{"compound": "CaNb2N4", "space_group": "P21", "method": "ML-HSE", "optical permittivity ε_opt": 6.43}
{"compound": "La3SiO2N3", "space_group": "Fmm2", "method": "ML-HSE", "optical permittivity ε_opt": 5.88}
{"compound": "C6H11N2O4P", "space_group": "P-1", "method": "ML-HSE", "optical permittivity ε_opt": 2.61}
{"compound": "ZnGaSbTe", "space_group": "Pmn21", "method": "ML-HSE", "optical permittivity ε_opt": 10.1}
{"compound": "Na3AsSe4", "space_group": "I-43m", "method": "ML-HSE", "optical permittivity ε_opt": 5.02}
{"compound": "NaSr3NbO6", "space_group": "P-1", "method": "ML-r²SCAN", "r2SCAN electronic dielectric constant": 3.68}
{"compound": "LaTeAlO6", "space_group": "P2_1", "method": "ML-HSE", "optical permittivity ε_opt": 3.44}
{"compound": "Ga4SiO8", "space_group": "C2/m", "method": "ML-r²SCAN", "optical permittivity ε_opt": 3.50}
{"compound": "SnVO(PO4)", "space_group": "P-1", "method": "ML-HSE", "optical permittivity ε_opt": 4.17}
{"compound": "Li3SiS", "space_group": "R-3m", "method": "ML-r2SCAN and r2SCAN+rVV10", "optical permittivity ε_opt": 6.08}
{"compound": "LiZnAgGeTe4", "space_group": "Pmn2_1", "method": "ML-HSE", "optical permittivity ε_opt": 7.74}
{"compound": "Na2MnHfS4", "space_group": "P2/m", "method": "ML-r²SCAN", "r2SCAN electronic dielectric constant": 5.99}
{"compound": "Li3ScP2", "space_group": "C2/c", "method": "ML-r²SCAN", "r2SCAN electronic dielectric constant": 8.8}
{"compound": "Pb3Zr2SiO12", "space_group": "P2/c", "method": "ML-r²SCAN", "r2SCAN electronic dielectric constant": 5.50}
{"compound": "Cs2MnSiS4", "space_group": "Fddd", "method": "ML-HSEsol", "optical permittivity ε_opt": 3.55}
{"compound": "La2GeI2", "space_group": "R-3m", "method": "ML-HSE", "optical permittivity ε_opt": 9.9}
{"compound": "AgCd2Br5", "space_group": "C2/m", "method": "ML-r²SCAN", "r2SCAN electronic dielectric constant": 4.01}
{"compound": "YGaAs2", "space_group": "R32", "method": "ML-r²SCAN", "r2SCAN electronic dielectric constant": 14.9}
{"compound": "CaAg2SnSe4", "space_group": "I-42m", "method": "ML-HSE", "optical permittivity ε_opt": 5.99}
{"compound": "CrWO6", "space_group": "I4/mmm", "method": "ML-r2SCANh", "optical permittivity ε_opt": 6.21}
{"compound": "Ca2Y2Mg3WO11", "space_group": "Immm", "method": "ML-r²SCAN", "optical permittivity ε_opt": 3.80}
{"compound": "SrAl2SiO6", "space_group": "C2", "method": "ML-r²SCAN", "optical permittivity ε_opt": 2.79}
{"compound": "Al2OF4", "space_group": "C2/c", "method": "ML-r²SCAN", "r2SCAN electronic dielectric constant": 2.17}
{"compound": "In6O7", "space_group": "P2_1/m", "method": "ML-r²SCAN", "r2SCAN electronic dielectric constant": 6.17}
{"compound": "K2SrU2O7", "space_group": "I4/mmm", "method": "ML-r²SCAN", "optical permittivity ε_opt": 3.90}
{"compound": "Na3PaO4", "space_group": "Fmmm", "method": "ML-HSE", "optical permittivity ε_opt": 3.09}
{"compound": "CsCaTeO6", "space_group": "C2/c", "method": "ML-HSE", "optical permittivity ε_opt": 2.86}
{"compound": "SrPb4S5", "space_group": "P4/n", "method": "ML-HSEsol", "optical permittivity ε_opt": 9.3}
{"compound": "Ba4OF6", "space_group": "P4_2/nmc", "method": "ML-r²SCAN", "r2SCAN electronic dielectric constant": 2.40}
{"compound": "K2CaCoF6", "space_group": "P2/m", "method": "ML-HSE", "optical permittivity ε_opt": 2.07}
{"compound": "LaFeO3", "space_group": "Pnma", "method": "ML-r²SCAN", "optical permittivity ε_opt": 5.94}
{"compound": "Ca2FeMo3O12", "space_group": "R3", "method": "ML-HSE06, on the structure from r2SCAN+U", "optical permittivity ε_opt": 3.58}